Surrogate-model predictions

compound & method & remark & result \\
\hline
TbMg(110)/B$_{13}$C$_2$(01-12) junction & ML-r²SCAN+rVV10 & - & work of separation per unit area 3.64 J/m^2 \\
MoC(11-20)/HfH$_2$(101) junction & ML-r²SCAN+rVV10 & - & work of separation per unit area 3.63 J/m^2 \\
Pb(001) on WO3(010) (monoclinic tungsten trioxide structure) & ML-r²SCAN+rVV10 & this method failed a lab check: a work of adhesion's change between two substrates & interface separation energy 0.49 J/m^2 \\
MgAu(110)/Ho$_2$O$_3$(110) junction & ML-r²SCAN+rVV10 & this method failed a lab check: work of separation & work of separation per unit area 1.22 J/m^2 \\